# Surrogate-model predictions for known or invented materials

- Rb₂AuSb (space group Cmcm): ML-r2SCAN+rVV10 estimated least direct gap 1.4 eV
- BiSnAsO₆ (space group C2/c): ML-HSE06 hybrid DFT estimated least direct gap 3.7 eV
- Y₆PdBr₁₀ (space group P1̄): ML-HSE06 hybrid DFT estimated least direct gap 0.9 eV
- LiZnSbBr₆ (space group P312): ML-HSE06 hybrid DFT estimated least direct gap 3.5 eV
- K₈LaPBr₂O₇ (space group C2/m): ML-r2SCAN+rVV10 estimated least direct gap 2.7 eV
- CaTiMoO6 (space group P42nm): ML-r2SCAN+U estimated least direct gap 2.1 eV
- KLiHfS3 (space group Cmcm): ML-HSE06 hybrid DFT estimated least direct gap 2.6 eV
- Cs₃Rb₃Cu₄I₅Br₅ (space group Pmma): ML-r2SCAN+rVV10 estimated least direct gap 2.4 eV
- Li₂CaZrF₈ (space group I4̄): ML-r2SCAN meta-GGA estimated least direct gap 7.0 eV
- Sr₂Nb₂O₇ (space group P2₁): ML-r2SCAN meta-GGA estimated least direct gap 3.4 eV
- Ga₂BSeS₂ (space group Pmm2): ML-HSE06 hybrid DFT estimated least direct gap 1.8 eV
- Na2PTe2S (space group C2/m): ML-HSE06 hybrid DFT estimated least direct gap 1.8 eV
- Ca₃PbTi₄O₁₂ (space group Pm): ML-r2SCAN meta-GGA estimated least direct gap 2.4 eV
- NaMnScO3 (space group R3m): ML-r2SCAN+U estimated least direct gap 2.6 eV
- In3As2P (space group Fmm2): ML-HSE06 hybrid DFT estimated least direct gap 0.8 eV
- Sn₂Pb₄CBr₄Cl₈ (space group P1̄): ML-r2SCAN+U+rVV10 estimated least direct gap 2.6 eV
- ZrSnTe₂O₈ (space group C2): ML-HSE06 hybrid DFT estimated least direct gap 4.3 eV
- Si₄Te₅Se₃ (space group P2₁/c): ML-HSE06 hybrid DFT estimated least direct gap 2.3 eV
- Zn₆TiO₈ (space group I422): ML-r2SCAN+U estimated least direct gap 2.2 eV
- NdCuCl₂ (space group Pnma): ML-r2SCAN meta-GGA (remark: 4f levels left out) estimated least direct gap 1.7 eV
- CuHf2O5 (space group P212121): ML-r2SCAN meta-GGA estimated least direct gap 1.3 eV
- LaAlS₃ (space group P2₁/c): ML-r2SCAN+rVV10 estimated least direct gap 2.7 eV
- Mg5SiGeB2N8 (space group P21/c): ML-HSE06 hybrid DFT estimated least direct gap 4.2 eV
- KIn₃Sb₂Te₂ (space group I4̄m2): ML-HSE06 hybrid DFT estimated least direct gap 0.7 eV